Rough figures, taken from calculations and perturbed at random

approximate HSE06 predicts that Ta on Sn's site next to a vacancy of O in rutile SnO2 (P42/mnm) has a binding energy of the complex (energy released on pairing) for neutral defects of 0.25 eV. approximate HSE06 predicts that a nitrogen atom occupying a phosphorus lattice site complexed with a nitrogen atom occupying a phosphorus lattice site (N<sub>P</sub>–N<sub>P</sub>) in zinc-blende InP (F-43m) has a binding energy of the complex (energy released on pairing) for n-type limit, E<sub>F</sub> = E<sub>c</sub> of -0.37 eV. approximate HSE06 gives Al on Zr's site next to Ta on Zr's site in monoclinic ZrO2 (P21/c) a binding energy of the complex (energy released on pairing) for neutral defects of 4.6 eV. approximate HSE06 gives a gallium atom occupying a zinc lattice site complexed with a tin atom occupying a zinc lattice site (Ga<sub>Zn</sub>–Sn<sub>Zn</sub>) in wurtzite ZnO (P6<sub>3</sub>mc) a binding energy of the complex (energy released on pairing) for Ga<sub>Zn</sub><sup>+</sup> + Sn<sub>Zn</sub><sup>2+</sup> -> (Ga<sub>Zn</sub>-Sn<sub>Zn</sub>)<sup>3+</sup> of -1.06 eV.